This document contains no calculations or measurements, only machine-learned estimates of what each named method would give. Some random noise has been added.

The surrogate DFT-HSE06 binding energy (neutral pair from neutral constituents, positive = bound) for the Nb_Hf–Mn_Hf center in o-hafnium oxide (No. 29) is 4.6 eV.
The surrogate DFT-HSE06 prediction for the E_bind (neutral defects, positive means attraction) of interstitial Na next to interstitial Ru in zinc-blende GaSb (F-43m) is 1.35 eV.
Method: surrogate DFT-r2SCAN; property: work of separation; structure: the In(101)/VSi-terminated V3Si(001) boundary decorated with silicon at a coverage of 0.42 ML (remark: not checked against measurements); value: 1.5 J/m^2.
In the surrogate DFT-r2SCAN description of magnesium substituting for Ge placed at the Au-on-Ge(110) interface (remark: an idealized interface), the bulk-to-interface transfer energy (dopant energy at the best interface site minus that in the semiconductor) is about -2.26 eV.
Note on a single copper adatom in the first coordination shell of one niobium atom in place of a host W atom in monolayer WS2: defect binding energy (pair and separate parts all uncharged, positive means bound) with surrogate DFT-HSE06 is 2.2 eV.
